Machine-learning estimates, not calculations

Q: What does ML-predicted r2SCAN+rVV10 give for the rhombohedral Bi$_{2}$Se$_{3}$(0001)/orthorhombic Li$_{2}$PdO$_{2}$(001) interface?
A: The work of separation (WoS) is 0.39 J/m².

Q: What does ML-predicted r2SCAN+rVV10 give for the orthorhombic NiSb$_{2}$(010)/trigonal SiO$_{2}$(10$\bar{1}$0) interface (remark: this method failed a lab check: work of separation)?
A: The work of separation (WoS) is 1.58 J/m².

Q: What does ML-predicted r2SCAN+rVV10 give for the hexagonal NbAu$_{2}$(11$\bar{2}$0)/orthorhombic K$_{2}$PtS$_{2}$(001) interface (remark: this method failed a lab check: work of separation)?
A: The work of separation (WoS) is 0.6 J/m².

Q: What does ML-predicted r2SCAN+rVV10 give for La(111) on a ZrSiO$_{4}$(101) substrate (remark: this method failed a lab check: a work of adhesion's change between two substrates)?
A: The interfacial cleavage energy is 1.85 J/m².